Rough figures, taken from calculations and perturbed at random.

Estimated CBM of Ge4As2Te7 relative to BN for the Ge4As2Te7(0001)/zinc-blende boron nitride (110) heterojunction (approximate r²SCAN+rVV10 with HSE06 band edges): -2.22 eV.
The approximate r²SCAN+rVV10 with HSE06 band edges value of the CBM of GeTe relative to SiC2N4 for the cubic germanium telluride (100)/SiC2N4(100) heterojunction is -2.8 eV.
The CBM of TlBiS2 relative to Ge that approximate r²SCAN+rVV10 with HSE06 band edges assigns to the thallium bismuth sulfide (01-12)/germanium(100) heterojunction is -2.0 eV.
The predicted CBM of WSe2 relative to AlWO4 for the tungsten diselenide (0001)/AlWO4(20-1) heterojunction, using approximate r²SCAN+rVV10 with HSE06 band edges, is 0.69 eV.
The approximate r²SCAN+rVV10 with HSE06 band edges result for the CBM of YPtSb relative to CdTe of the yttrium platinum antimonide (110)/cadmium telluride (110) heterojunction is about 1.29 eV.
Within approximate r²SCAN+rVV10 with HSE06 band edges, the CBM of ZnS relative to Ca2Ga2O5 for the cubic zinc sulfide (110)/Ca2Ga2O5(010) heterojunction comes to about 0.97 eV.
What does approximate r²SCAN+rVV10 with HSE06 band edges give for the CBM of BaTiO3 relative to LaCuOSe of the orthorhombic perovskite barium titanate (100)/lanthanum copper oxyselenide (102) heterojunction? about -1.84 eV.
Method: approximate r²SCAN+rVV10 with HSE06 band edges; property: CBM of SiO2 relative to CuSbS2; structure: the silica(100) (I-42d)/copper antimony disulfide (100) heterojunction; value: about 2.4 eV.
Turning to I41/a BaMoO4(001) on Ibam Na3AgO2(001), the approximate r²SCAN+rVV10 with HSE06 band edges CBM of BaMoO4 relative to Na3AgO2 amounts to 0.60 eV.
Within approximate r²SCAN+rVV10 with HSE06 band edges, the CBM of SrTiO3 relative to Ca3WO6 for the strontium titanate (110)/tricalcium tungstate (010) heterojunction comes to -0.6 eV.
Based on approximate r²SCAN+rVV10 with HSE06 band edges, the CBM of TiS3 relative to WS2 for P21/m TiS3(001) on P63/mmc WS2(0001) is estimated at about -0.78 eV.
The CBM of Bi2Al4O9 relative to WS2 that approximate r²SCAN+rVV10 with HSE06 band edges assigns to the Bi2Al4O9(010)/tungsten disulfide (0001) heterojunction is 0.8 eV.
For the thallium tetrafluoroaluminate (001)/tin monoxide (001) heterojunction, the CBM of TlAlF4 relative to SnO expected from approximate r²SCAN+rVV10 with HSE06 band edges is 1.8 eV.
